Approximate values: calculated results with some random noise added.

Estimated activation barrier for 3D migration (upper bound) for F migration by the vacancy mechanism in La2O3 (P-3m1, hexagonal, on O's site, paired with a vacancy of O, charge +3) (remark: The guest and the vacancy have formal charges of one sign, so they may repel, and be kept together only by the definition) (approximate r²SCAN): 0.5 eV.
At the approximate r²SCAN level, the activation barrier for 3D migration (upper bound) for V_Al-mediated Be_Al diffusion in Al2O3 (alumina) (C2/m, θ-phase, 4- charge state) (remark: The guest and the vacancy have formal charges of one sign, so they may repel, and be kept together only by the definition) is 3.42 eV.
This section concerns a nearest-neighbor Mo_W–N_Se pair in 2H-tungsten diselenide (P63/mmc), whose binding energy ((Mo_W–N_Se)[0] formed from Mo_W[0] + N_Se[0], energy cost of separating the pair) in approximate HSE06 is about -0.04 eV.
In approximate r²SCAN, the lowest total energy found for defects 3.56 Å apart minus that of the nearest pair in the +1 charge state associated with a nearest-neighbor As_C–Ge_C pair in diamond (carbon) is -2.12 eV.
At the approximate r²SCAN level, the 3D migration energy barrier Em for migration of the Co interstitial in SiC (silicon carbide) (F-43m, 3C, 1+ charge state, unpaired electrons: 2) is about 1.97 eV.
At the approximate r²SCAN level, the segregation energy from bulk Si0.5Ge0.5 for As in place of Ge or Si at the interface of Si0.5Ge0.5 on Si(110) (0.6×10¹⁴ per cm²) (remark: the alloy is an ordered stand-in) is about 0.00 eV.
Next is a nearest-neighbor S_C–H_i pair in 4H-silicon carbide (P63mc) (remark: S_C–H_i(+3) is lower with its parts further apart), where approximate HSE06 puts the metastable (3+/2+) thermodynamic transition level above the valence band edge at 1.38 eV.
